Crystal  Method  Result
orthorhombic Ca$_{3}$SiO(110) on a TiO$_{2}$(100) (P4$_{2}$/mnm) substrate  ML-r²SCAN+rVV10 with HSE06 band edges  hole barrier from Ca$_{3}$SiO into TiO$_{2}$ 3.3 eV
tetragonal CuBSe$_{2}$(110) on a hexagonal SrAs(10$\bar{1}$0) substrate  ML-r²SCAN+rVV10 with HSE06 band edges  hole barrier from CuBSe$_{2}$ into SrAs -0.6 eV
rock-salt KI(100) on a cubic Ca$_{3}$BiN(110) substrate, lattice match 3  ML-r²SCAN+rVV10 with HSE06 band edges  hole barrier from KI into Ca$_{3}$BiN -4.3 eV
orthorhombic Zr$_{3}$N$_{4}$(100) on a monoclinic Y$_{2}$SiO$_{5}$(11$\bar{1}$) substrate  ML-r²SCAN+rVV10 with HSE06 band edges  hole barrier from Zr$_{3}$N$_{4}$ into Y$_{2}$SiO$_{5}$ 2.5 eV
orthorhombic InVO$_{4}$(001) on a tetragonal CuInS$_{2}$(110) substrate  ML-r²SCAN+rVV10 with HSE06 band edges  hole barrier from InVO$_{4}$ into CuInS$_{2}$ -2.3 eV
tetragonal MgF$_{2}$(100) on a chalcopyrite CuBS$_{2}$(101) substrate  ML-r²SCAN+rVV10 with HSE06 band edges  hole barrier from MgF$_{2}$ into CuBS$_{2}$ -5.8 eV
hexagonal AlN(10$\bar{1}$0) on a 4H SiC(0001)A substrate  ML-r²SCAN+rVV10 with HSE06 band edges  hole barrier from AlN into SiC -1.7 eV
stannite Cu$_{2}$CdGeTe$_{4}$(001) on an orthorhombic CuSbS$_{2}$(001) substrate  ML-r²SCAN+rVV10 with HSE06 band edges  hole barrier from Cu$_{2}$CdGeTe$_{4}$ into CuSbS$_{2}$ 0.8 eV